Machine-learning estimates, not calculations

monoclinic ZrO2, nearest-neighbor pair of interstitial H and Fe substituting for Zr; estimated HSE06; binding energy (Fermi level at the host's own trapped hole's level) -0.04 eV
wurtzite AlN, Mn on the Al site next to interstitial Ni; ML-predicted HSE06; binding energy of the complex formed via Mn_Al(+1) + Ni_i(+1) → Mn_Al–Ni_i(+2) 0.43 eV